ML estimates for materials that may not exist (not first-principles results)

ML-HSE06 run on mercury zinc telluride HgZn3Te4 (Pmn2_1, #31), aluminum at the zinc position (AlZn) (remark: further charges may be stable) finished: transition level above valence band (+1/0) = 1.62 eV
ML-r2SCAN with HSE06 band edges run on lutetium tantalate (P2/c, #13), tantalum self-interstitial (Ta_i) (remark: further charges may be stable) finished: transition level above valence band (+1/0) = 4.42 eV
ML-HSE06 run on magnesium tin arsenide MgSnAs2 (I-42d, #122), oxygen at the arsenic position (OAs) (remark: further charges may be stable) finished: transition level above valence band (+1/0) = 0.40 eV
ML-HSE06 run on nickel metasilicate (P2_1/m, #11), missing oxygen atom (VO) (remark: further charges may be stable) finished: transition level above valence band (+1/0) = 1.98 eV
ML-DD-RSH-CAM run on In6TeO12 (R-3), interstitial H (remark: further charges may be stable) finished: transition level above valence band (+1/0) = 4.04 eV
ML-r2SCAN with HSE06 band edges run on KLiSi10O21 (P2/c, #13), cerium at the lithium position (CeLi) (remark: further charges may be stable) finished: transition level above valence band (+1/0) = 5.52 eV
ML-HSE06 run on indium gallium antimonide InGa2Sb3 (Cc, #9), tin at the gallium position (SnGa) (remark: further charges may be stable) finished: transition level above valence band (+1/0) = 0.65 eV
ML-HSE06 run on cesium scandium tungsten oxide CsScW2O8 (P-3m1, #164), oxygen self-interstitial (O_i) (remark: further charges may be stable) finished: transition level above valence band (+1/0) = 1.35 eV
ML-r2SCAN with HSE06 band edges run on indium gallium phosphide InGaP2 (R3m, #160), silicon at the gallium position (SiGa) (remark: further charges may be stable) finished: transition level above valence band (+1/0) = 1.49 eV
ML-DD-RSH-CAM run on LaY2ScS6 (R3), Sc vacancy (remark: further charges may be stable) finished: transition level above valence band (+1/0) = 1.38 eV
ML-HSE06 run on lanthanum magnesium nitride LaMg3N3 (R-3m, #166), zirconium at the lanthanum position (ZrLa) (remark: further charges may be stable) finished: transition level above valence band (+1/0) = 2.21 eV
ML-r2SCAN with HSE06 band edges run on KZrS2F (P2_1/m, #11), barium at the potassium position (BaK) (remark: further charges may be stable) finished: transition level above valence band (+1/0) = 2.46 eV
ML-r2SCAN with HSE06 band edges run on Ba2YMg3Sc6TaO18 (P21/c), Y on Ba's site (remark: further charges may be stable) finished: transition level above valence band (+1/0) = 4.64 eV
ML-r2SCAN with HSE06 band edges run on orthorhombic aluminum molybdate, antimony at the molybdenum position (SbMo) (remark: further charges may be stable) finished: transition level above valence band (+1/0) = 1.53 eV
ML-r2SCAN+rVV10 with HSE06 band edges run on barium strontium arsenide Ba2SrAs4 (Fdd2, #43), nitrogen at the arsenic position (NAs) (remark: further charges may be stable) finished: transition level above valence band (+1/0) = 0.38 eV
ML-HSE06 run on intermetallic CsMgBi (P4/nmm, #129), tin at the bismuth position (SnBi) (remark: further charges may be stable) finished: transition level above valence band (+1/0) = 0.01 eV
ML-DD-RSH-CAM run on Ca2AlGeP (P2_1/m, #11), selenium at the phosphorus position (SeP) (remark: further charges may be stable) finished: transition level above valence band (+1/0) = 0.60 eV
ML-HSE06 run on Sr2CaRhO6 (P21/c), N on O's site (remark: further charges may be stable) finished: transition level above valence band (+1/0) = 1.01 eV
ML-r2SCAN with HSE06 band edges run on silver aluminum sulfide (Pna2_1, #33), sulfur self-interstitial (S_i) (remark: further charges may be stable) finished: transition level above valence band (+1/0) = 0.66 eV
ML-HSE06 run on radium magnesium oxide RaMgO2 (Cmcm, #63), bromine at the oxygen position (BrO) (remark: further charges may be stable) finished: transition level above valence band (+1/0) = 4.52 eV
ML-PBE0 run on hafnium oxide (P2_1/c, #14), niobium at the hafnium position (NbHf) (remark: further charges may be stable) finished: transition level above valence band (+1/0) = 3.87 eV
ML-r2SCAN with HSE06 band edges run on barium aluminum selenide BaAl4Se7 (Pmn2_1, #31), selenium-on-aluminum antisite (SeAl) (remark: further charges may be stable) finished: transition level above valence band (+1/0) = 0.97 eV
ML-HSE06 run on Ba2GeAs2 (Cmc2_1, #36), aluminum at the germanium position (AlGe) (remark: further charges may be stable) finished: transition level above valence band (+1/0) = 0.21 eV
ML-HSE06 run on gallium aluminum phosphide GaAl4P5 (Cmc2_1, #36), aluminum-on-gallium antisite (AlGa) (remark: further charges may be stable) finished: transition level above valence band (+1/0) = 0.01 eV